# ML estimates for real and hypothetical materials

Be2MnMgTe4 in No. 176 by ML-r2SCAN and r2SCAN+rVV10 => static permittivity 8.4